Surrogate-model predictions

Within ML-estimated r²SCAN+rVV10, R-3c AlF3(01-12) on C2/m HgCdO2(11-1) is found to have a work of separation of 0.51 J/m2.